the Sr-terminated SrSnO$_{3}$(010) (orthorhombic perovskite type)/Na(110) interface was studied in ML-r2SCAN+rVV10 (remark: this method failed a lab check), where its work of separation equals 0.59 J/m².
Within ML-r2SCAN+rVV10, the Al-terminated Ta$_{2}$AlC(0001) (211 MAX type)/CuPd(110) interface (remark: this method failed a lab check) is found to have a work of separation of 4.13 J/m².